Surrogate-model predictions

{"compound": "YB6 (110)/TiSi2 (001) (Fddd) stack", "method": "ML-r2SCAN+rVV10", "work of separation per unit area [J/m2]": 2.74}